Crystal & Space group & Functional & Specific surface energy [J/m2] \\
\hline
Y$_{6}$In$_{3}$Co$_{2}$Rh$_{4}$(11$\bar{2}$0) surface & R3m, No. 160 & ML-r²SCAN & 1.34 \\